crystal, space group, case, theory, remark, result
zirconium(IV) silicate, No. 141, vanadium at the Zr position, ML-PBE0, further charges may be stable, transition level above valence band (+1/0) 1.3 eV
P-42₁m BaSe₃(100)/Pm-3m SrTiO₃(100) interface, -, -, ML-r2SCAN+rVV10 with HSE06 band edges, -, valence offset (film less substrate) 1.7 eV